Machine-learning estimates, not calculations

[ML-estimated HSE06] 4H-SiC, 1NN complex of Al occupying one C site with N on the C sublattice (remark: shallow levels aren't counted): E(+2/+1) − E_VBM = 0.42 eV
[ML-predicted HSE06] wurtzite GaN, first-neighbour pair formed by O occupying one N site and one Cl atom in place of a host N atom (remark: shallow levels aren't counted): transition level above valence band (+3/+1) = 2.5 eV
[ML-HSE06] α-quartz SiO2, complex of N at an O site and Se replacing an O atom (remark: shallow levels aren't counted): position of the +1/0 level above the VBM = 2.97 eV
[ML-HSE06] alpha-Al2O3 (R-3c), F_i defect in the first coordination shell of one Sn atom in place of a host Al atom (remark: shallow levels aren't counted): E(+1/0) − E_VBM = 1.25 eV
[ML-estimated HSE06] m-HfO2, P_Hf substitution next to a V_O vacancy (remark: shallow levels aren't counted): -1/-2 thermodynamic level (from VBM) = 4.79 eV
[estimated HSE06] B4 ZnO, complex of a N_O substitution and a Te_O substitution (remark: shallow levels aren't counted): +1/0 level, VBM-referenced = 1.24 eV